ML-DFT (r2SCAN) predicts that the (113) surface of Ba3W8B6 (Fmmm) has a specific surface energy of 1.11 J m⁻².

ML-DFT (r2SCAN) gives LaCo3Ni7Pb (P2) a modulus of elasticity in shear of 52 GPa.

ML-DFT (r2SCAN) gives a v_Si× center in Sc₃Si₁₂Sn (P4/mmm) (Si-rich chemical potentials) a formation energy of 0.04 eV.

ML-r2SCAN+rVV10 with HSE06 band edges predicts that a cubic CoSi(110)/hexagonal AlN(11-20) stack (remark: this method failed a lab check) has an n-type barrier height of 2.56 eV.